FeCoB6O12 (P63/mmc) | ML-r2SCAN+U | shear modulus: 73 GPa